# Values estimated by a neural network for materials that may not exist

Mg5Al10ZnPd10Pt8 (R3m)
functional: ML-DFT (r2SCAN)
net magnetization: 0.000 μB/atom

FeCo2B3 (Cmcm)
functional: ML-DFT (r2SCAN)
volume per atom: 7.95 Å³ per atom